Estimates for ideal, clean interfaces

Q: What does ML-predicted r²SCAN+rVV10 give for a rhodium (111) coating on sodium chloride (001) (remark: this method failed a lab check: a work of adhesion's change between two substrates)?
A: The work of interfacial separation per unit area is 0.5 J m-2.

Task: estimate the ML-predicted r²SCAN+rVV10 result for Pm-3m HfIr3(111) on Im-3m Ta(110).
Answer: interface separation energy 5.7 J m-2

Q: What does ML-predicted r²SCAN+rVV10 give for tetragonal CuBSe2 (101) on monoclinic lanthanum niobate (010)?
A: The interface separation energy is 0.7 J m-2.

Task: estimate the ML-predicted r²SCAN+rVV10 result for hexagonal Ti3Se4 (10-10) on orthorhombic red lead (100) (remark: this method failed a lab check: work of separation).
Answer: interface separation energy 3 J m-2

Task: estimate the ML-predicted r²SCAN+rVV10 result for orthorhombic platinum silicide (101) on orthorhombic dicobalt silicide (101).
Answer: interface separation energy 4.3 J m-2

Task: estimate the ML-predicted r²SCAN+rVV10 result for cubic silver (111) on rhombohedral B13C2 (01-12).
Answer: interface separation energy 2.3 J m-2

Q: What does ML-predicted r²SCAN+rVV10 give for cubic vanadium (110) on tetragonal Nb5Ge3 (110)?
A: The interface separation energy is 4.6 J m-2.

Task: estimate the ML-predicted r²SCAN+rVV10 result for Bi(0001) on YF3(010) (β-YF3 structure) (remark: this method failed a lab check: a work of adhesion's change between two substrates).
Answer: work of interfacial separation per unit area 0.2 J m-2

Q: What does ML-predicted r²SCAN+rVV10 give for P-4m2 Si3Ge(112) [diamond structure (110)] on Pnma YScO3(001)?
A: The interface separation energy is 2 J m-2.

Q: What does ML-predicted r²SCAN+rVV10 give for P6422 TaSi2(10-11) on C2/m CoGe(100)?
A: The interface separation energy is 3.1 J m-2.

Q: What does ML-predicted r²SCAN+rVV10 give for Pm-3m HoRh(110) on P3221 SiO2(01-11) (remark: this method failed a lab check: work of separation)?
A: The interface separation energy is 2.6 J m-2.

Q: What does ML-predicted r²SCAN+rVV10 give for hexagonal scandium monotelluride (10-10) on rhombohedral thallium bismuth sulfide (0001) (remark: this method failed a lab check: work of separation)?
A: The interface separation energy is 0.4 J m-2.

Task: estimate the ML-predicted r²SCAN+rVV10 result for I4/mcm Nb5Si3(110) on Fm-3m Al(110).
Answer: interface separation energy 3.4 J m-2

Q: What does ML-predicted r²SCAN+rVV10 give for Ibam Ba2ZnAs2(010) on Pm-3m BaZrO3(100)?
A: The interface separation energy is 0.7 J m-2.

Q: What does ML-predicted r²SCAN+rVV10 give for hexagonal cobalt (10-11) on rhombohedral nickel carbide (10-14)?
A: The interface separation energy is 4.1 J m-2.

Task: estimate the ML-predicted r²SCAN+rVV10 result for orthorhombic CaAg (010) on tetragonal Ag2BaGeS4 (110) (remark: this method failed a lab check: work of separation).
Answer: interface separation energy 1.5 J m-2

Task: estimate the ML-predicted r²SCAN+rVV10 result for cubic cesium hydride (100) on cubic NdPdBi (100).
Answer: interface separation energy 0.7 J m-2

Task: estimate the ML-predicted r²SCAN+rVV10 result for orthorhombic magnesium germanium nitride (100) on rhombohedral cesium oxide (10-14).
Answer: interface separation energy 0.9 J m-2

Task: estimate the ML-predicted r²SCAN+rVV10 result for cubic Ti3AlC (100) on orthorhombic disilicon dinitride oxide (010) (remark: this method failed a lab check: work of separation).
Answer: interface separation energy 2.5 J m-2

Q: What does ML-predicted r²SCAN+rVV10 give for cubic LaPb3 (100) on tetragonal Nb21S8 (100)?
A: The interface separation energy is 2 J m-2.

Task: estimate the ML-predicted r²SCAN+rVV10 result for a nickel (111) coating on niobium pentoxide (111) (remark: this method failed a lab check: a work of adhesion's change between two substrates).
Answer: work of interfacial separation per unit area 1.3 J m-2

Task: estimate the ML-predicted r²SCAN+rVV10 result for orthorhombic tantalum monoboride (111) on cubic thorium monoselenide (100).
Answer: interface separation energy 2.1 J m-2

Q: What does ML-predicted r²SCAN+rVV10 give for cubic aluminum (100) on monoclinic tantalum diantimonide (001)?
A: The interface separation energy is 2.6 J m-2.

Q: What does ML-predicted r²SCAN+rVV10 give for monoclinic tantalum diantimonide (10-1) on hexagonal LaCu2 (0001)?
A: The interface separation energy is 2 J m-2.